Neural-network predictions for real and hypothetical materials:

With ML-DFT (r2SCAN), we obtain for orthorhombic Au10Cu6Mn6Ni3Pt2 in Cmm2, no. 35 a second-order elastic constant C12 of 131 GPa.